Rough figures, taken from calculations and perturbed at random

zinc-blende GaAs, single Si atom replacing Ga in the first coordination shell of O substituting for As | approximate HSE06 (remark: the host may rearrange around O_As(-1)) | binding energy for O_As(-1) + Si_Ga(+1) → O_As–Si_Ga(0): 0.65 eV
diamond cubic Si, S substituting for Si directly beside the Ge-on-Si substitution | approximate HSE06 | binding energy (positive if they attract) (Ge_Si(0) + S_Si(+2) → Ge_Si–S_Si(+2)): -0.16 eV
MgO (Fm-3m), Al_Mg-V_O pair | approximate HSE06 | binding energy (positive if they attract) (Fermi level at the conduction band's bottom): 0.09 eV
bixbyite In2O3 (Ia-3), vacancy on the indium site beside a fluorine atom occupying an oxygen site | approximate HSE06 | association energy for F_O(+1) + v_In(-3) → F_O–v_In(-2): 1.57 eV
SiO2 (P3221), B_i in charge state +3, α-quartz | approximate HSE06 | migration barrier (along [0 0 1]): 0.94 eV
monoclinic HfO2, C in place of one O atom next to F replacing an O atom | approximate HSE06 (remark: C_O–F_O(+5) may not be converged) | transition level for +5/+4 relative to the VBM: 2.61 eV
CaF2 (Fm-3m), extra F atom between lattice sites paired with the Y_Ca substitutional defect at nearest-neighbour distance | approximate HSE06 (remark: the host may rearrange around Y_Ca–F_i(-2); the host may rearrange around Y_Ca(-1)) | fixed-charge binding energy (q = -2): 0.34 eV
monoclinic ZrO2 (P21/c), nearest-neighbour configuration of the N-on-O substitution and Ge substituting for Zr | approximate HSE06 | fixed-charge binding energy for Ge_Zr(0) + N_O(+4) → Ge_Zr–N_O(+4): 1.6 eV
hafnon, HfSiO4, 1NN complex of H at an interstitial site with Al at a site normally held by Si | approximate HSE06 | binding energy of the pair in charge state 0: 0.81 eV
Hf0.5Zr0.5O2 in hafnia's polar orthorhombic form, with Hf and Zr in alternate (001) planes, Ta on Hf's site next to interstitial H | approximate HSE06 (remark: some electrons of Ta_Hf–H_i(-3) may be the host's own) | defect-pair binding energy for Ta_Hf(-2) + H_i(-1) → Ta_Hf–H_i(-3): 0.43 eV
α-GaN, N interstitial beside a H atom at an interstitial site | approximate HSE06 | +1/0 transition level relative to the CBM (downward): 0.98 eV
alpha-Al2O3, Mg in place of one Al atom paired with Zn at an Al site | approximate HSE06 | pair binding energy (Mg_Al(0) + Zn_Al(0) → Mg_Al–Zn_Al(0)): 0.49 eV
tetragonal SrTiO3 (I4/mcm), nearest-neighbour pair of a vacancy left by a missing O atom and one Fe atom in place of a host Ti atom | approximate HSE06 (remark: sensitive to the host's soft mode; the perfect host can distort, which the reference lacks) | +3/+2 level relative to the VBM: 1.24 eV
wurtzite AlN, nearest-neighbor pair of sulfur at a nitrogen site and gallium substituting for aluminum | approximate HSE06 | E_B (neutral): 0.02 eV
β-Si3N4, first-neighbour pair formed by a vacant Si site and substitutional C on the Si site | approximate HSE06 (remark: C_Si–v_Si can rearrange into a lower defect; v_Si can rearrange into a lower defect) | binding energy (positive if they attract) (C_Si(0) + v_Si(0) → C_Si–v_Si(0)): 2.48 eV
4H-SiC, Si replacing a C atom paired with Si substituting for C | approximate HSE06 | binding energy of the neutral pair: 0.53 eV
BeO (P63mc), W atom at an interstitial site, q = +2, wurtzite, unpaired electrons: 2 | approximate HSE06 | diffusion barrier (within the (0 0 1) plane): 1.42 eV
zinc-blende SiGe (F-43m), substitutional C on the Si site paired with the P_Si substitutional defect at nearest-neighbour distance, an ordered alloy | approximate HSE06 (remark: C_Si–P_Si(+1) can rearrange into a lower defect; C_Si–P_Si(0) can rearrange into a lower defect; at or just beyond a band edge in HSE06) | ε(+1/0) referenced to the valence band edge: 1.31 eV
cubic Y2O3 (Ia-3), complex of substitutional N on the O sublattice and Si at an Y site | approximate HSE06 (remark: N_O–Si_Y(+5) has rearranged away from the named sites; N_O–Si_Y(+5) may not be converged) | transition level above valence band (+5/+4): 0.55 eV
C (Fd-3m), sulfur replacing a carbon atom paired with sulfur substituting for carbon | approximate HSE06 | ε(+1/0) above the valence band maximum: 3.65 eV
rutile TiO2, Ga atom occupying a Ti site paired with an O vacancy | approximate HSE06 (remark: sensitive to the host's soft mode) | energy released by the reaction Ga_Ti(-1) + v_O(+2) → Ga_Ti–v_O(+1): 0.65 eV
zinc-blende InP (F-43m), N on P's site next to Si on In's site | approximate HSE06 (remark: at or just beyond a band edge in HSE06) | position of the +1/0 level above the VBM: 1.41 eV